Values estimated by a neural network for possibly hypothetical materials.

ML-DFT (r2SCAN) run on Co2TeIr2O8 (space group Pmmn) finished: ΔEf = -0.98 eV per atom
ML-DFT (r2SCAN) run on TbNaO2 (space group R-3m, rhombohedral) finished: ΔEf = -3.04 eV per atom
ML-DFT (r2SCAN) run on Tl3NbS4 (space group Fdd2, orthorhombic) finished: ΔEf = -0.79 eV per atom
ML-DFT (r2SCAN) run on NbTa3Ru4 (space group P4/mmm, tetragonal) finished: ΔEf = -0.35 eV per atom